At the ML-r2SCAN+rVV10 level, Pb(111) deposited on ilmenite-structured ZnTiO3(0001) (remark: this method failed a lab check) shows an interface separation energy of 0.7 J m-2.
According to an ML model of a dielectric-dependent hybrid with spin–orbit coupling, the PbSn0.75Hf0.25O3/KNb0.5Ta0.5O3 heterojunction (substrate: BaSnO3(001)) (remark: this method failed a lab check) has a conduction-band offset (KTa0.5Nb0.5O3 minus PbHf0.25Sn0.75O3) of -0.8 eV.